Surrogate-model predictions

- Pt₃Ge(101) on TmAu(110): surrogate r²SCAN+rVV10 work of separation 3.5 J/m²
- ScAl₃(111) on Ba₂CaWO₆(101): surrogate r²SCAN+rVV10 (remark: this method failed a lab check: work of separation) work of separation 1.5 J/m²
- FeAl₃Si₂(110) on TaN(112̄0) [P6̄2m]: surrogate r²SCAN+rVV10 work of separation 2.2 J/m²
- LaCd(110) on CrB(010): surrogate r²SCAN+rVV10 work of separation 2.9 J/m²